{"formula": "amorphous As8Sb10Te41Se41 (at.%)", "xc": "ML-r2SCAN", "remark": "a learned potential made the glass", "static dielectric constant": 26.5}
{"formula": "amorphous Hf0.66Zr0.17Si0.14Al0.03O0.794N0.794", "xc": "ML-r2SCAN with HSE06's shift", "remark": "a learned potential made the glass; this method failed a lab check", "estimated Tauc gap [eV]": 3.33}
{"formula": "amorphous Ge25Sb13Te53Se9", "xc": "ML-r2SCAN with HSE06's shift", "remark": "a learned potential made the glass; this method failed a lab check", "estimated Tauc gap [eV]": 0.61}
{"formula": "Rb2AsCl2", "sg": "P21/c", "case": "Te substitutional on Cl (Te_Cl)", "xc": "ML-HSE06", "remark": "further charges may be stable", "transition level above valence band (0/-1) [eV]": 0.88}